crystal  space group  functional  result
Cu3Te2WS8O34  P-1  ML-DFT (r2SCAN)  magnetization 0.029 T
CrMoO6  P21/c  ML-r²SCAN+rVV10  magnetization M 0.000 μB/atom